Surrogate-model predictions for real and hypothetical materials.

At the ML-r2SCAN+rVV10 with HSE06 band edges level, P63/mmc Ta2AlC(0001) on Fd-3m Si(100) (remark: this method failed a lab check) shows an electron barrier of 0.50 eV.
At the ML-r2SCAN+rVV10 with HSE06 band edges level, monoclinic Sc<sub>2</sub>Si<sub>2</sub>O<sub>7</sub>(110) covered by hexagonal Nb<sub>2</sub>GaC(0001) (remark: this method failed a lab check) shows an electron barrier of 1.30 eV.
According to ML-r2SCAN+rVV10 with HSE06 band edges, tetragonal AlInAs<sub>2</sub>(100) [zincblende (110)] covered by AlB2-type YbSi<sub>2</sub>(11-20) (remark: this method failed a lab check) has an electron barrier of 0.65 eV.
At the ML-r2SCAN+rVV10 with HSE06 band edges level, cubic InP(100) covered by α-Pt<sub>2</sub>Si(112) (remark: this method failed a lab check) shows an electron barrier of 0.54 eV.
According to ML-r2SCAN+rVV10 with HSE06 band edges, Fm-3m Co2MnSi(111) on Fm-3m BaO(100) (remark: this method failed a lab check) has an electron barrier of 0.32 eV.
At the ML-r2SCAN+rVV10 with HSE06 band edges level, grossite CaAl<sub>4</sub>O<sub>7</sub>(11-1) covered by orthorhombic Nb<sub>2</sub>C(100) (remark: this method failed a lab check) shows an electron barrier of 1.37 eV.
According to ML-r2SCAN+rVV10 with HSE06 band edges, hexagonal GaN(11-20) covered by cubic NdB<sub>6</sub>(111) (remark: this method failed a lab check; 4f levels left out) has an electron barrier of 0.90 eV.
According to ML-r2SCAN+rVV10 with HSE06 band edges, orthorhombic Sr<sub>2</sub>In<sub>2</sub>O<sub>5</sub>(100) covered by hexagonal Ti<sub>5</sub>Si<sub>3</sub>(10-10) (remark: this method failed a lab check) has an electron barrier of -0.12 eV.